Output of a DFT surrogate (not simulated directly)

With ML-r²SCAN+rVV10, we obtain for a-Te15.6Nb11.1Ge3.2Al1.9O68.2 (remark: a learned potential made the glass) a density of 4.89 g/cm³.
Calculations on CoWP metallic glass (atomic ratio Co:W:P = 68:18:14) with ML-r2SCAN (remark: a learned potential made the glass) yield a density of 11.06 g/cm³.
With ML-r²SCAN+rVV10, we obtain for amorphous Si60Ga40 oxide (remark: a learned potential made the glass) a density of 3.06 g/cm³.
With ML-r²SCAN+rVV10, we obtain for amorphous As41Mn23Se36 (remark: a learned potential made the glass) a density of 4.78 g/cm³.
Calculations on a-In24.4Zn12Si2.9Ge2.1O58.6 with ML-r²SCAN+rVV10 (remark: a learned potential made the glass) yield a density of 6.16 g/cm³.
With ML-r²SCAN+rVV10, we obtain for a-Si17.4Al12.8P4.5O65.3 (remark: a learned potential made the glass) a density of 2.41 g/cm³.
With ML-r²SCAN+rVV10, we obtain for amorphous Ni58Zr23Pb19 oxide (remark: a learned potential made the glass) a density of 6.45 g/cm³.
Calculations on amorphous Sn36In33Ga31 oxide with ML-r²SCAN+rVV10 (remark: a learned potential made the glass) yield a density of 6.36 g/cm³.
Calculations on amorphous W49Zr42Al9 oxide with ML-r²SCAN+rVV10 (remark: a learned potential made the glass) yield a density of 5.46 g/cm³.
With ML-r²SCAN+rVV10, we obtain for a-AsPTeSe (atomic ratio As:P:Te:Se = 7:10:11:72) (remark: a learned potential made the glass) a density of 4.31 g/cm³.
Calculations on a-WTe (atomic ratio W:Te = 35:65) with ML-r²SCAN+rVV10 (remark: a learned potential made the glass) yield a density of 7.94 g/cm³.
With ML-r²SCAN+rVV10, we obtain for a-Ta26Nb2.6O71.4 (remark: a learned potential made the glass) a density of 7.16 g/cm³.